Task: estimate the ML-r2SCAN result for orthorhombic Y6VSbS5 (space group Cmcm).
Answer: bulk modulus 84 GPa

Q: What does ML-r²SCAN+rVV10 give for monoclinic BiZn2VO6 (space group P21/c)?
A: The bulk modulus is 83 GPa.

Task: estimate the ML-r²SCAN+rVV10 result for trigonal Ca2NbN2 (space group P-3m1).
Answer: bulk modulus 80 GPa

Task: estimate the ML-r2SCAN result for tetragonal Ti3Mn2Zn8Co13Pt6 (space group I4/mmm).
Answer: bulk modulus 180 GPa

Q: What does ML-r²SCAN+U give for monoclinic Na8MgMn2O3F8 (space group P21)?
A: The bulk modulus is 66 GPa.

Q: What does ML-r2SCAN give for orthorhombic Hf2LaFeCu2Al3 (space group Amm2)?
A: The bulk modulus is 105 GPa.

Task: estimate the ML-r²SCAN+rVV10 result for monoclinic Ca6Ga2Sb3Se (space group C2/m).
Answer: bulk modulus 41 GPa

Task: estimate the ML-r²SCAN+rVV10 result for Na3Sb (space group Fm-3m).
Answer: bulk modulus 23 GPa